Predictions of a model fitted to DFT for possibly hypothetical materials (not calculations).

| Formula | Symmetry | System | Functional | Remark | Result |
|---|---|---|---|---|---|
| glassy 57.8HfO2–31.1MgO–11.1Al2O3 (mol%) | - | - | ML-r2SCAN+rVV10 | a learned potential made the glass | formation energy -3.46 eV/atom |
| Fm-3m ScSb(100) on I-42d ZnCN2(110), fit 2 | - | - | ML-r2SCAN+rVV10 with HSE06 band edges | this method failed a lab check | ΦBn 2.24 eV |
| CaRu5 | P6/mmm | (20-21) surface | ML-RPBE | - | DFT (RPBE) adsorption energy for H* -0.70 eV |
| VTi2Li2N5 | Cm | - | ML-DFT-r2SCAN | - | low-frequency dielectric constant 94 |
| Zn15Ge | P-6m2 | (0001) surface plane | ML-DFT-r2SCAN | - | γ_surf 0.49 J m-2 |
| amorphous La41B34Si25 oxynitride with 27% N | - | - | ML-r2SCAN+rVV10 | a learned potential made the glass | mass density 4.53 g/cc |
| Ca2Rb2Si3As4P2 | I212121 | - | ML-DFT-r2SCAN | - | Tr(κL)/3 of the isotopically pure material at 300 K (BTE, r2SCAN functional) 0.87 W/m·K |
| amorphous Al57Zr17Ba15Ti11 oxide | - | - | ML-DFT-r2SCAN | a learned potential made the glass | low-frequency dielectric constant 12.5 |
| InGaP2 (110) contacted by WN | - | - | ML-DFT-r2SCAN | - | specific interfacial energy -0.97 J m-2 |
| C6H6CoNO3P | P-1 | - | ML-r2SCAN+rVV10 | - | formation energy -0.47 eV/atom |
| Tl5AgS8 | P-42m | - | ML-r2SCAN+rVV10 | - | valence-band hole effective mass 1.39 m₀ |
| Bi (0001) coating on YF3 (001) | - | - | ML-r2SCAN+rVV10 | this method failed a lab check | work of separation 0.30 J m-2 |